Estimates, from a fitted model

Columns: ML-estimated bandgap [eV]; ML-estimated average atomic volume [Å³ per atom]; ML-estimated Debye θ [K]
K5.52Rb0.48Ta4O25 3.9 15.66 254
Cr5CdAl3S13 1.6 18.30 372
CaPt(PO4)2 2.5 12.11 423
K3Nb3(AsO6)2 3.3 15.14 351
K3Pr3P4S16 3.1 25.0 240
Ga0.005TeTl0.995 0.29 32.5 117
SiGa2Ag2Se6 2.3 23.9 207
CsZr0.22W1.78O6 (Fd-3m) 3.4 15.72 289